1. Al0.0625Ga0.9375As0.4375P0.5625/ZnS0.5Se0.375Te0.125 interface on GaAs(001): ML-HSE06 + spin-orbit coupling (remark: this method failed a lab check) band offset CBM(ZnS0.5Se0.375Te0.125) − CBM(Al0.0625Ga0.9375As0.4375P0.5625) -0.10 eV